ML estimates for materials that may not exist (not calculations):

With ML-r2SCAN, we obtain for Ta3Sb on SiGe(110) an interfacial energy σ of 0.83 J/m^2. With ML-HSE06, we obtain for monoclinic LiFe₂F₇ (P2₁/c, monoclinic) a predicted bandgap of 4.91 eV. With ML-HSE06, we obtain for orthorhombic K₂Hg₈Te₂O₇ (Fddd, orthorhombic) a predicted bandgap of 1.64 eV. Calculations on Pd3Zr on amorphous ZrO2 with ML-r2SCAN (remark: a learned potential made the glass) yield an unrelaxed Wad of 2.08 J/m^2. Calculations on the (10-10) facet of hexagonal BaZn₁₅S₁₆ (P6₃mc, hexagonal) with ML-r2SCAN yield an ionization potential (IP) of 5.73 eV. Calculations on monoclinic NaEuO₃ (C2/m, monoclinic) with ML-HSE06 yield a predicted bandgap of 2.47 eV. With ML-r2SCAN, we obtain for amorphous gallium tin zirconium oxide (Sn/(Ga+Sn+Zr) = 0.35, Zr/(Ga+Sn+Zr) = 0.2) (remark: a learned potential made the glass) a static dielectric constant ε0 of 14.7. With ML-r2SCAN, we obtain for Zr-P-Nb metallic glass (28 at.% P and 17 at.% Nb, balance Zr) (remark: a learned potential made the glass) a density of 6.40 g/cc. With ML-r²SCAN+rVV10, we obtain for Bi and Ba on each other's sites in Ba2Bi2O2Se3 (C2/m) (charge: 0) an energy cost of swapping two nearby atoms of 0.82 eV. With ML-r2SCAN, we obtain for a dilute Se solute in Hf (P63/mmc) an E_sol relative to the pure solute element of -0.31 eV. With ML-r²SCAN+rVV10, we obtain for cubic KBeInF₄ (P-43m, cubic) an electron effective mass of 0.86 m₀. Calculations on MnNiAl7O14H5 (R3m) with ML-r2SCAN (remark: without LO-TO splitting) yield an ω_max(Γ) of 2449 cm-1. Calculations on hexagonal MgTc₂C₂ (P6₃/mmc, hexagonal) with ML-r2SCAN yield a compression modulus of 214 GPa. Calculations on HfSnB6P2Se15 (P42/n) with ML-r²SCAN+rVV10 yield an E_form of -0.30 eV/atom. Calculations on amorphous Mg49Ge40Si11 oxide with ML-r²SCAN with HSE06's shift (remark: a learned potential made the glass; this method failed a lab check) yield a predicted Tauc bandgap Eg of 4.43 eV. With ML-r²SCAN+U, we obtain for trigonal InCrSnF₆ (P3m1, trigonal) an electron effective mass of 2.04 m₀. With ML-r²SCAN+rVV10, we obtain for Cd(0001) on MoC(10−10) (tungsten carbide structure) (remark: this method failed a lab check) a work of separation of 1.70 J/m^2. With ML-r2SCAN, we obtain for CrGe2O6 (P42/mnm) an αV/3 at 300 K of 5.3 10⁻⁶/K. Calculations on monoclinic MnBe₂ (C2/c, monoclinic) with ML-r2SCAN yield a plasma frequency ωp of 2.55 eV. With ML-r²SCAN with HSE06 band edges, we obtain for the point defect N_O in monoclinic Y₂Cu₂O₅ (C2/m, monoclinic) (in the growth that favours it most) (remark: further charges may be stable) a formation energy ΔEf with the Fermi level at the center of the bandgap of 3.42 eV. Calculations on the point defect Mn_Al in monoclinic ScAl₇N₈ (Cm, monoclinic) (in the growth that favours it most) with ML-r²SCAN with HSE06 band edges (remark: further charges may be stable) yield a formation energy ΔEf with the Fermi level at the center of the bandgap of 1.12 eV. With ML-r²SCAN+rVV10 with HSE06 band edges, we obtain for a K₂PdCl₄(001)/K₂PdCl₄(100) heterostructure a band offset VBM(film) − VBM(substrate) of -0.17 eV. With ML-r2SCAN, we obtain for YSe on GaN(000-1) an interfacial energy σ of 0.56 J/m^2. Calculations on the (111) facet of orthorhombic Y₃Ru₃Al (Cmcm, orthorhombic) with ML-r2SCAN yield a work function of 3.10 eV. Calculations on the (001) surface of ScAl14Ge8Se8 (I41/amd) with ML-r²SCAN+rVV10 yield a surface energy σ of 0.53 J/m^2. Calculations on monolayer SnO on ZrSiS with ML-r²SCAN+rVV10 yield a work per unit area to rigidly separate the interface of 0.26 J/m^2. Calculations on orthorhombic Ag₃AuSn₂ (Cmmm, orthorhombic) with ML-r2SCAN yield a plasma frequency ωp of 6.89 eV. With ML-r²SCAN+rVV10 with HSE06 band edges, we obtain for TmMg(110) on hexagonal BN(0001), fit 2 (remark: this method failed a lab check; 4f levels left out) a ΦBn of 1.67 eV. With ML-r2SCAN, we obtain for the Be₃Ir/a-Al₂O₃ interface, interfacial oxygen 7 nm⁻² (remark: a learned potential made the glass) an unrelaxed Wad of 3.06 J/m^2. With ML-r²SCAN+rVV10, we obtain for a Pb(001)/S-terminated Ti₂SC(0001) (211 MAX type) stack (remark: this method failed a lab check) a work of separation of 0.99 J/m^2. Calculations on the (010) facet of orthorhombic MnAlGe₂PdPt₆ (Pmmm, orthorhombic) with ML-r2SCAN yield a surface energy σ of 1.60 J/m^2. With ML-r²SCAN+rVV10, we obtain for monoclinic Ba₄GaI₃ (C2/m, monoclinic) a predicted bandgap of 0.00 eV.